Estimated by a model fitted to DFT

estimated r2SCAN predicts that vacancy-assisted Nb on Zn sites (with V_Zn) in the +1 charge state in ZnTe (F-43m) (zinc-blende) has an activation energy for migration of 1.61 eV.